Learned estimates of DFT results for materials that may not exist (not simulated directly)

We ran ML-r²SCAN+rVV10 and r²SCAN on K7Cd8GaSb8Te8 (space group R3m, no. 160) and found that its largest squared thickness coupling factor is 0.30 %.
We ran ML-r²SCAN on Sn3NiSiS7 (space group P63, no. 173) and found that its largest squared thickness coupling factor is 13.70 %.
When Zn2VO3(PO4) (space group Cm) is calculated with ML-r²SCAN, the largest squared thickness coupling factor is 26.69 %.
When Mg2(PO4)F (space group Pna21, no. 33) is calculated with ML-r²SCAN, the largest squared thickness coupling factor is 3.66 %.
We ran ML-r²SCAN+rVV10 and r²SCAN on Sr4ZnGeSb2P2 (space group Cmc21, no. 36) and found that its largest squared thickness coupling factor is 0.50 %.
We ran ML-r²SCAN on Zn4Al4O11 (space group P1, no. 1) and found that its largest squared thickness coupling factor is 1.76 %.
When Tl3SbS3 (space group R3m, no. 160) is calculated with ML-r²SCAN+rVV10 and r²SCAN, the largest squared thickness coupling factor is 2.35 %.
When Sn4SF6 (space group P212121, no. 19) is calculated with ML-r²SCAN, the largest squared thickness coupling factor is 0.66 %.
When Mg2GaAlS4 (space group I-4, no. 82) is calculated with ML-r²SCAN, the largest squared thickness coupling factor is 1.48 %.
We ran ML-r²SCAN+rVV10 and r²SCAN on Sr2CaAs4 (space group Fdd2, no. 43) and found that its largest squared thickness coupling factor is 0.33 %.
When diindium pentatelluride (In2Te5) (space group Cc, no. 9) is calculated with ML-r²SCAN+rVV10 and r²SCAN, the largest squared thickness coupling factor is 11.16 %.
We ran ML-r²SCAN on Ag2GaBS4 (space group I-4, no. 82) and found that its largest squared thickness coupling factor is 1.17 %.